Machine-learning estimates for materials that may not exist:

Formula, Space group, Theory, Linear pressure coefficient of Eg [meV/GPa]
Al₃HO₅, "C2/c, no. 15", ML-DFT (r2SCAN), 55
O₁₂SiSn₄Sr₂Zn₂, "P2/c, no. 13", ML-DFT (r2SCAN), -11
ordered Mg₃Sb₁.₅As₀.₅, "P2₁/c, no. 14", ML-r²SCAN+rVV10, 4
ordered Ba₃Sb₀.₅P₁.₅, "P2₁/m, no. 11", ML-r²SCAN+rVV10, -32
NaAgCdF4, Imma, ML-DFT (r2SCAN), -21
LaNbO₆Si, "P3̄1c, no. 163", ML-DFT (r2SCAN), 7
Br₁₁Fe₆O, "Amm2, no. 38", ML-r²SCAN+U, -31
Y2SbPO6, P21, ML-r²SCAN+U, -20
Bi₃Cl₂NaO₄, "Amm2, no. 38", ML-DFT (r2SCAN), -13
K₂O₉Zr₄, "C2/m, no. 12", ML-DFT (r2SCAN), 12
Fe₂NaNb₈NiO₂₄, "P2₁/m, no. 11", ML-r²SCAN+U, -11
AgBe₂InTe₄, "I4̄2m, no. 121", ML-r²SCAN+rVV10, -25
I₄MgRb₂, "Pbam, no. 55", ML-DFT (r2SCAN), 75
B3 ClLi, -, ML-DFT (r2SCAN), 138
S₇Sr₃V₂, "P6₃, no. 173", ML-r²SCAN+rVV10, -21
As₃Ga₅Se₃, "Pmm2, no. 25", ML-r²SCAN+rVV10, 74